Surrogate-model predictions

| compound | symmetry | case | functional | remark | result |
|---|---|---|---|---|---|
| ferroelectric orthorhombic hafnium oxide | - | C_Hf-Cr_i associate | ML-HSE06 | - | binding energy of the complex (C_Hf⁴⁻ + Cr_i⁰ → (C_Hf–Cr_i)⁴⁻, energy cost of separating the pair) 2.85 eV |
| wurtzite aluminum nitride | - | interstitial Co (Co_i) diffusion, doubly positive | ML-r²SCAN | - | migration barrier 1.59 eV |
| SiC | F-43m | Zn migration by the vacancy mechanism, 3C, on Si's site, paired with a vacancy of Si, charge -1 | ML-predicted r²SCAN | - | migration barrier 3.89 eV |
| alpha-quartz silica | - | Be_Si-Be_Si associate | surrogate HSE06 | - | binding energy of the complex (Be_Si⁻ + Be_Si⁻ → (Be_Si–Be_Si)²⁻, energy cost of separating the pair) 0.71 eV |
| diamond cubic Si | Fd-3m | Se on Si's site next to interstitial Na | surrogate HSE06 | shallow levels aren't counted | donor ionization energy (+/0) 0.08 eV |
| zincblende gallium arsenide | - | Ga_As-K_Ga associate | surrogate HSE06 | shallow levels aren't counted | trap depth E_c − E_t (-/2-) 0.52 eV |
| β-silicon nitride | - | interstitial As (As_i) diffusion, triply positive | ML-r²SCAN | - | migration barrier 0.28 eV |
| zincblende zinc selenide | - | interstitial Mn (Mn_i) diffusion, net charge 0 | ML-r²SCAN | - | migration barrier 0.43 eV |
| bixbyite scandium oxide | - | Mg_Sc-S_O associate | ML-predicted HSE06 | - | binding energy of the complex (n-type limit, E_F = E_c, energy cost of separating the pair) 0.47 eV |
| zincblende boron arsenide | - | diffusion of B-site Na via B vacancies, singly positive | ML-estimated r²SCAN | - | migration barrier 3.35 eV |
| tetragonal zirconia | - | interstitial Si (Si_i) diffusion, net charge 0 | ML-r²SCAN | - | migration barrier 1.42 eV |
| diamond (carbon) | - | substitutional Se impurity paired with an interstitial vanadium atom | ML-estimated HSE06 | shallow levels aren't counted | trap level E_t − E_v (3+/2+) 0.77 eV |
| ordered Hf0.5Zr0.5O2 | Pc | C_O-Re_Hf associate, alloy with ordered site occupancy | surrogate HSE06 | shallow levels aren't counted | trap level E_t − E_v (4-/5-) 5.42 eV |
| h-boron nitride | P6_3/mmc | F_N-Sn_B associate | surrogate HSE06 | shallow levels aren't counted | trap level E_t − E_v (+/0) 3.91 eV |
| wurtzite GaN | P63mc | In on Ga's site next to Ta on Ga's site | surrogate HSE06 | - | binding energy of the complex (neutral pair from neutral constituents, energy cost of separating the pair) 0.1 eV |
| bixbyite indium oxide | - | interstitial Mn (Mn_i) diffusion, singly positive | surrogate r²SCAN | - | migration barrier 0.85 eV |
| wurtzite BeO | P63mc | Y on Be's site next to a vacancy of Be | ML-predicted HSE06 | - | binding energy of the complex (Y_Be⁺ + V_Be²⁻ → (Y_Be–V_Be)⁻, energy cost of separating the pair) 2.04 eV |
| hafnon (hafnium silicate) | - | Mg_Si-Mg_Si associate | ML-estimated HSE06 | - | binding energy of the complex (p-type limit, E_F = E_v, energy cost of separating the pair) 0.68 eV |
| hexagonal lanthanum oxide | - | As_O-Ga_La associate | surrogate HSE06 | shallow levels aren't counted | donor ionization energy (+/0) 2.75 eV |
| β-gallium oxide | C2/m | Li_Ga-Cr_i associate | ML-predicted HSE06 | shallow levels aren't counted | trap depth E_c − E_t (2+/+) 2.81 eV |
| argutite (germanium dioxide) | - | S_O-K_i associate | surrogate HSE06 | - | binding energy of the complex (neutral pair from neutral constituents, energy cost of separating the pair) 0.13 eV |
| B4 zinc oxide | - | Sb_Zn-Si_Zn associate | ML-HSE06 | shallow levels aren't counted | trap level E_t − E_v (5+/3+) 0.89 eV |
| zinc-blende SiGe | F-43m | Pd on Ge's site next to a vacancy of Si, an ordered alloy | ML-HSE06 | - | binding energy of the complex (Pd_Ge⁰ + V_Si⁻ → (Pd_Ge–V_Si)⁻, energy cost of separating the pair) 1.75 eV |
| ZrSiO4 | I41/amd | Cl on O's site next to O on Si's site | surrogate HSE06 | shallow levels aren't counted | trap level E_t − E_v (3+/2+) 0.79 eV |
| rutile SnO2 | P42/mnm | In on Sn's site next to Te on O's site | ML-HSE06 | - | binding energy of the complex (n-type limit, E_F = E_c, energy cost of separating the pair) 0.28 eV |
| 2H-molybdenum disulfide | P6_3/mmc | Cu_Mo-P_S associate | ML-HSE06 | shallow levels aren't counted | acceptor ionization energy (0/-) 0.21 eV |
| MgO | Fm-3m | N on O's site next to Nb on Mg's site | estimated HSE06 | shallow levels aren't counted | trap level E_t − E_v (+/0) 4.61 eV |
| 2H-tungsten diselenide | - | Be_i-Ni_i associate | ML-estimated HSE06 | - | binding energy of the complex (Be_i⁰ + Ni_i⁰ → (Be_i–Ni_i)⁰, energy cost of separating the pair) 0.34 eV |
| θ-alumina | - | interstitial Mn (Mn_i) diffusion, singly positive | ML-estimated r²SCAN | - | migration barrier 0.37 eV |
| zincblende gallium antimonide | - | Ag_Ga-Mo_Ga associate | ML-estimated HSE06 | shallow levels aren't counted | trap level E_t − E_v (-/2-) 0.73 eV |
| rhombohedral lanthanum aluminate | R-3c | V_O-Na_i associate | ML-estimated HSE06 | shallow levels aren't counted | trap level E_t − E_v (3+/+) 3.32 eV |
| sinoite (disilicon dinitride oxide) | - | Ca_Si-Te_N associate | ML-estimated HSE06 | - | binding energy of the complex (neutral pair from neutral constituents, energy cost of separating the pair) 6.13 eV |